In₂TiF₈ (C2/m) was studied in ML-r²SCAN, where its heat of formation equals -3.01 eV/atom.

Within ML-r²SCAN, Y2AgGa3 (Cm) is found to have a heat of formation of -0.65 eV/atom.